* Br3 Cu2 Se1 [P-1]: ML-r2SCAN+rVV10 shifted to the HSE06 gap Δn at 589 nm 1.1
* Mn4 O8 W1 [R-3m]: ML-r2SCAN+U vibrational Helmholtz free energy at 100 K 64 meV atom⁻¹